Estimated by a model fitted to DFT

estimated r2SCAN+rVV10 run on R-3 Mo3Te4(10-11) on Cmcm CaPtO3(001) (remark: this method failed a lab check: work of separation) finished: interfacial work of separation = 1.04 J/m2
estimated r2SCAN+rVV10 run on Ru (10-10) (P6_3/mmc)/LaCuO3 (01-12) (R-3c) stack finished: interfacial work of separation = 4.13 J/m2
estimated r2SCAN+rVV10 run on MoO2 (100) (P4_2/mnm)/BaAg5 (11-21) (P6/mmm) stack finished: interfacial work of separation = 1.2 J/m2
estimated r2SCAN+rVV10 run on Rh (001)–TiO2-terminated SrTiO3 (001) interface (remark: this method failed a lab check: a work of adhesion's change between two substrates) finished: interfacial work of separation = 1.75 J/m2
estimated r2SCAN+rVV10 run on Al (100) (Fm-3m)/Ca2SnO4 (010) (Pbam) stack (remark: this method failed a lab check: work of separation) finished: interfacial work of separation = 2.24 J/m2
estimated r2SCAN+rVV10 run on CuI (100) (F-43m)/CdS (100) (F-43m) stack finished: interfacial work of separation = 1.21 J/m2
estimated r2SCAN+rVV10 run on Ag (111)–Al-terminated AlB2 (0001) interface (remark: this method has passed no lab check, and failed one on pairs that react) finished: interfacial work of separation = 2.17 J/m2
estimated r2SCAN+rVV10 run on Sr3BiN (100) (Pm-3m)/ZrO2 (100) (Pca2_1) stack finished: interfacial work of separation = 1.74 J/m2
estimated r2SCAN+rVV10 run on Be (0001)–ZnF2 (110) interface (remark: this method failed a lab check: a work of adhesion's change between two substrates) finished: interfacial work of separation = 0.69 J/m2
estimated r2SCAN+rVV10 run on Be (10-10) (P6_3/mmc)/Te2SO7 (010) (Pmn2_1) stack (remark: this method failed a lab check: work of separation) finished: interfacial work of separation = 0.66 J/m2
estimated r2SCAN+rVV10 run on GeTe (100) (Fm-3m)/ScNiBi (100) (F-43m) stack finished: interfacial work of separation = 1.74 J/m2
estimated r2SCAN+rVV10 run on Ta2Ni (110) (I4/mcm)/CdS (0001)A (P6_3mc) stack (remark: this method failed a lab check: work of separation) finished: interfacial work of separation = 2.92 J/m2
estimated r2SCAN+rVV10 run on RuAl (100) (Pm-3m)/InSb (110) (F-43m) stack (remark: this method failed a lab check: work of separation) finished: interfacial work of separation = 3.09 J/m2
estimated r2SCAN+rVV10 run on RbLaO2 (10-14) (R-3m)/LaLuO3 (100) (Pnma) stack finished: interfacial work of separation = 0.91 J/m2
estimated r2SCAN+rVV10 run on Fm-3m GeTe(100) on Fm-3m LaP(100) finished: interfacial work of separation = 1.25 J/m2
estimated r2SCAN+rVV10 run on NbAs2 (20-1) (C2/m)/K2PdCl4 (001) (P4/mmm) stack (remark: this method failed a lab check: work of separation) finished: interfacial work of separation = 0.24 J/m2